amorphous SiO2/HfO2 with an oxide layer of 50% P and 50% Lu | ML-r2SCAN (remark: a learned potential made the glass; this method failed a lab check; the HfO2 is largely crystalline) | V_th shift: -0.271 V
Br12F6GeNi3Sn2 (R-3) | ML-r2SCAN+U and HSE06 | electronic contribution to the dielectric constant: 3.31